Approximate values from a learned model for materials that may not exist

With ML-DD-RSH-CAM, we obtain for a neodymium atom occupying a palladium lattice site in PdN$_{2}$O$_{6}$ (space group P2$_{1}$/c) (remark: further charges may be stable; 4f levels left out) a (+/0) CTL above the VBM of 3.17 eV.
Calculations on the Sc<sub>Ba</sub> defect in AgBaS<sub>3</sub>Sc (space group P2<sub>1</sub>/m, monoclinic) with ML-DFT-HSE06 (remark: further charges may be stable) yield a (+/0) CTL above the VBM of 1.62 eV.
Calculations on the Y<sub>i</sub> defect in NbO<sub>4</sub>Y (space group C2/c, monoclinic) with ML-DFT-HSE06 (remark: further charges may be stable) yield a (+/0) CTL above the VBM of 4.21 eV.
With ML-r²SCAN with HSE06 band edges, we obtain for the Co<sub>As</sub> defect in AsTe<sub>2</sub>Tl (space group R3m, rhombohedral) (remark: further charges may be stable) a (+/0) CTL above the VBM of 0.09 eV.
Calculations on the Nb<sub>N</sub> defect in zinc-blende AlN with ML-r²SCAN with HSE06 band edges (remark: further charges may be stable) yield a (+/0) CTL above the VBM of 3.15 eV.
Calculations on the N<sub>As</sub> defect in AlAs<sub>3</sub>In<sub>2</sub> (space group P-1, triclinic) with ML-DFT-HSE06 (remark: further charges may be stable) yield a (+/0) CTL above the VBM of 0.01 eV.
Calculations on the F<sub>O</sub> defect in O<sub>3</sub>TiZn (space group R-3, rhombohedral) with ML-r²SCAN with HSE06 band edges (remark: further charges may be stable) yield a (+/0) CTL above the VBM of 3.92 eV.
Calculations on the V<sub>Nb</sub> defect in AlNbO<sub>6</sub>Pt (space group P-1, triclinic) with ML-r²SCAN with HSE06 band edges (remark: further charges may be stable) yield a (+/0) CTL above the VBM of 0.46 eV.